Throughout this document, values are a machine-learned model's estimates of what the named functional would produce, not calculations or measurements. Some random noise has been added.

The ML-predicted HSE06 defect-pair binding energy (all species neutral, positive for attraction) for an adsorbed Mo atom paired with an extra Ni atom on the monolayer at nearest-neighbour distance in monolayer MoS2 is 2.16 eV.
Turning to interstitial Mn with Fe at a site normally held by Ce as its nearest neighbour in fluorite CeO2 (remark: all defects neutral), the ML-predicted HSE06 pairwise binding energy amounts to about 4.6 eV.
With ML-predicted HSE06, the pair binding energy for F on the N sublattice with interstitial Ru as its nearest neighbour in wurtzite GaN (remark: all defects neutral) is 1.4 eV.
Question: For the Ni_Hf substitutional defect with one Mg atom in place of a host Hf atom as its nearest neighbour in monoclinic HfO2 (remark: all defects neutral), what is the defect-pair binding energy in ML-predicted HSE06? Answer: 0.6 eV.
For the neutral-state binding energy of the Zn_i defect and one Sb atom in place of a host O atom on neighbouring sites in Cu2O (Pn-3m), ML-predicted HSE06 yields 1.55 eV.
Applied to Sn on the Zn sublattice immediately neighbouring a single Sn atom replacing Zn in zinc-blende ZnS, ML-predicted HSE06 gives the defect binding energy (pair and separate parts all uncharged, positive means bound) as about 1.0 eV.
The table lists the ML-predicted HSE06 binding energy (separated minus paired, all defects neutral) for interstitial Hf and Zr on the Ga sublattice side by side in wurtzite GaN as 0.3 eV.
